{"compound": "Na₃Li₂SbO₅", "space_group": "C2/m, No. 12", "system": "Li_Na, growth conditions giving the lowest defect formation energy", "method": "ML-r2SCAN with HSE06 band edges", "remark": "further charges may be stable", "formation energy with the Fermi level at midgap [eV]": 0.17}
{"compound": "TiS₂–1L-MoTe₂ interface", "method": "ML-r2SCAN+rVV10 with HSE06 band edges", "remark": "this method failed a lab check", "Schottky barrier Φ_n [eV]": 1.42}
{"compound": "amorphous Si78Ta15Hf7 oxide", "method": "ML-r2SCAN+rVV10", "remark": "a learned potential made the glass", "ρ [g/cm3]": 3.42}
{"compound": "PdIr₄ (231)", "space_group": "I4/m, No. 87", "method": "ML-r2SCAN+rVV10", "work function φ [eV]": 5.23}
{"compound": "Cs₂Zn₃O₄", "space_group": "Ibam, No. 72", "method": "ML-DFT-r2SCAN", "effective hole mass [mₑ]": 2.97}
{"compound": "GaAs₀.₃₁₂₅Sb₀.₆₈₇₅/In₀.₂₅Ga₀.₇₅Sb interface grown on In₀.₀₆₂₅Ga₀.₉₃₇₅As(110)", "method": "ML-HSE06 + spin-orbit coupling", "remark": "this method failed a lab check", "CBO (second layer relative to the first layer) [eV]": -0.14}
{"compound": "C4H8N2O", "space_group": "P21/c", "system": "neutral N vacancy, N-rich", "method": "ML-DFT-r2SCAN", "defect formation energy [eV]": 2.45}
{"compound": "BaCdOSe", "space_group": "P63mc", "method": "ML-r2SCAN+rVV10", "effective hole mass [mₑ]": 1.18}
{"compound": "Cu(001)/BaWO₄(101) (scheelite type) interface", "method": "ML-r2SCAN+rVV10 with HSE06 band edges", "Schottky barrier Φ_n [eV]": 2.44}
{"compound": "C₁₄H₂₈Eu₂N₄O₂₄", "space_group": "P1̄, No. 2", "method": "ML-r2SCAN+rVV10", "bulk modulus B [GPa]": 26.1}
{"compound": "Zn₂Cd₄Si₃Ge₃P₁₂", "space_group": "P2₁, No. 4", "system": "paired Ge-on-Si and Si-on-Ge antisites, charge: 0", "method": "ML-DFT-r2SCAN", "site-exchange energy for two neighboring atoms [eV]": 0.00}
{"compound": "In₀.₅Ga₀.₅As/In₀.₄₃₇₅Al₀.₅₆₂₅As₀.₅P₀.₅ interface grown on GaSb(001)", "method": "ML-HSE06 + spin-orbit coupling", "remark": "this method failed a lab check", "VBO (first layer relative to the second layer) [eV]": 0.35}
{"compound": "film of orthorhombic Ge₂ON₂(110) on tetragonal InGaSb₂(100) [zincblende (110)]", "method": "ML-r2SCAN+rVV10", "remark": "this method failed a lab check", "interfacial work of separation [J m-2]": 0.99}
{"compound": "Bi₂O₂(SO₄)", "space_group": "C2/c, No. 15", "method": "ML-DFT-r2SCAN", "optical dielectric constant": 4.86}
{"compound": "CaSc8Si9", "space_group": "Cmcm", "system": "(010) surface", "method": "ML-RPBE", "RPBE-calculated hydrogen adsorption energy ΔE_H* [eV]": -0.16}
{"compound": "Ca(OH)2·H2O", "space_group": "Pmc21", "method": "ML-r2SCAN+rVV10", "effective hole mass [mₑ]": 4.3}
{"compound": "CaZn₇Te₈O₃₂ (010)", "space_group": "C2, No. 5", "method": "ML-DFT-r2SCAN", "surface energy σ [J m-2]": 0.77}
{"compound": "RbLaZnSe₃ (010)", "space_group": "Cmcm, No. 63", "system": "from the bulk band edges", "method": "ML-r2SCAN+rVV10", "ionization energy [eV]": 3.77}
{"compound": "monoclinic Ir₄Si₅(001)/cubic ZnSe(111)A interface", "method": "ML-r2SCAN+rVV10 with HSE06 band edges", "remark": "this method failed a lab check", "Schottky barrier Φ_n [eV]": 0.86}
{"compound": "stack with a mixed oxide of promethium (75%) and scandium (25%) between amorphous SiO₂ and amorphous HfO₂", "method": "ML-DFT-r2SCAN", "remark": "a learned potential made the glass; this method failed a lab check; the HfO2 is largely crystalline", "ΔVt [V]": -0.469}
{"compound": "LiBW₂O₈", "space_group": "P31c, No. 159", "method": "ML-DFT-HSE06", "optical dielectric constant": 3.71}
{"compound": "BaIr2O5", "space_group": "Cmcm", "method": "ML-DFT-r2SCAN", "G [GPa]": 45.8}
{"compound": "RbLaHgTe₃ (010)", "space_group": "Cmcm, No. 63", "method": "ML-r2SCAN+rVV10", "ionization energy [eV]": 3.52}
{"compound": "NaOH", "space_group": "P21/m", "system": "Mg on H's site", "method": "ML-r2SCAN with HSE06 band edges", "remark": "further charges may be stable", "acceptor ionization energy (0/−1) [eV]": 4.55}